# Predictions of a model fitted to DFT for materials that may not exist (not first-principles results)

| Formula | Symmetry | Case | Method | Energy to exchange two nearby atoms [eV] |
|---|---|---|---|---|
| monoclinic K3Ba2UO6 | C2/m | pair of U_K and K_U antisite defects, charge: 0 | ML-r2SCAN | 3.31 |
| orthorhombic Ba4SrAs4 | Cmce | pair of As_Sr and Sr_As antisite defects, charge: 0 | ML-r²SCAN+rVV10 | 4.03 |